{"formula": "VLu2O2", "sg": "I4/mmm", "xc": "ML-r²SCAN", "elastic tensor component C12 [GPa]": 83}
{"formula": "ZnRh2Cu", "sg": "Cm", "xc": "ML-r²SCAN", "elastic tensor component C12 [GPa]": 147}
{"formula": "Hg3Sn3Cu4TeSe8", "sg": "P63/mmc", "xc": "ML-r2SCAN+rVV10", "elastic tensor component C12 [GPa]": 43}
{"formula": "BaMg2Zn5Ga8Fe", "sg": "Immm", "xc": "ML-r²SCAN", "elastic tensor component C12 [GPa]": 43}
{"formula": "HfBa2As3", "sg": "Cmcm", "xc": "ML-r2SCAN+rVV10", "elastic tensor component C12 [GPa]": 29}
{"formula": "Ce(GeO3)F", "sg": "P-62c", "xc": "ML-r2SCAN+U and HSE06", "elastic tensor component C12 [GPa]": 87}
{"formula": "Zn2Ca", "sg": "P63/mmc", "xc": "ML-r²SCAN", "elastic tensor component C12 [GPa]": 31}
{"formula": "Rh7Ni31Zn5Hf7", "sg": "Cmc21", "xc": "ML-r²SCAN", "elastic tensor component C12 [GPa]": 152}
{"formula": "Au10Pd2Sr", "sg": "Fmmm", "xc": "ML-r²SCAN", "elastic tensor component C12 [GPa]": 104}
{"formula": "Pb7Ni14ZnGd14Ca4", "sg": "P3m1", "xc": "ML-r²SCAN", "elastic tensor component C12 [GPa]": 47}
{"formula": "YAu3Ca2", "sg": "Pmm2", "xc": "ML-r²SCAN", "elastic tensor component C12 [GPa]": 50}
{"formula": "Al2MgTe2Se2", "sg": "P1", "xc": "ML-r2SCAN+rVV10", "elastic tensor component C12 [GPa]": 25}
{"formula": "CaCeAl2", "sg": "Pma2", "xc": "ML-r²SCAN", "elastic tensor component C12 [GPa]": 26}
{"formula": "Zn19Sc2Ca2Sr", "sg": "Pca21", "xc": "ML-r²SCAN", "elastic tensor component C12 [GPa]": 47}
{"formula": "Al3RhLa4", "sg": "P4/mmm", "xc": "ML-r²SCAN", "elastic tensor component C12 [GPa]": 48}
{"formula": "Pd12In3Zn8Ti7", "sg": "R-3m", "xc": "ML-r²SCAN", "elastic tensor component C12 [GPa]": 121}
{"formula": "AlSc6Se2", "sg": "P-62m", "xc": "ML-r²SCAN", "elastic tensor component C12 [GPa]": 54}
{"formula": "In5Pt3Sr2", "sg": "Cmc21", "xc": "ML-r²SCAN", "elastic tensor component C12 [GPa]": 58}
{"formula": "Ni2InAu", "sg": "P2/m", "xc": "ML-r2SCAN+rVV10", "elastic tensor component C12 [GPa]": 130}
{"formula": "Ag2AlO(BO3)", "sg": "P-3", "xc": "ML-r²SCAN", "elastic tensor component C12 [GPa]": 96}
{"formula": "Zn8Sc3Mg3Y2Ca2", "sg": "P4mm", "xc": "ML-r²SCAN", "elastic tensor component C12 [GPa]": 34}
{"formula": "NiGa5Zn2Mn6Y", "sg": "P4mm", "xc": "ML-r²SCAN", "elastic tensor component C12 [GPa]": 38}
{"formula": "BaRhTe", "sg": "P63mc", "xc": "ML-r²SCAN", "elastic tensor component C12 [GPa]": 63}
{"formula": "Zn3Pd2Mo4", "sg": "C2/m", "xc": "ML-r²SCAN", "elastic tensor component C12 [GPa]": 163}